Surrogate-model predictions

{"compound": "wurtzite GaN", "system": "interstitial Be next to interstitial H", "method": "ML-estimated HSE06", "binding energy of the complex formed via Be_i(+2) + H_i(-1) → Be_i–H_i(+1) [eV]": 2.06}
{"compound": "4H-SiC", "system": "Mn interstitial in the first coordination shell of substitutional Ru on the Si site", "method": "ML-HSE06", "binding energy (positive if they attract) (between neutral defects) [eV]": 1.8}